Surrogate-model predictions

Compound; Theory; Work of separation [J/m²]
hexagonal LaZn₅(0001)/cubic ScPt(111) interface; estimated r2SCAN+rVV10; 2.8
C15 MgCu₂(111)/tetragonal VNi₃(101) interface; estimated r2SCAN+rVV10; 4